Estimated by a model fitted to DFT

Task: estimate the estimated r²SCAN+rVV10 result for FeAl3Si2(001) [Pbcn] on TiRu(110) [Pm-3m].
Answer: work of separation 3.95 J/m²

Q: What does estimated r²SCAN+rVV10 give for 6H SiC(0001)B on GdVO4(110) [I41/amd]?
A: The work of separation is 1.8 J/m².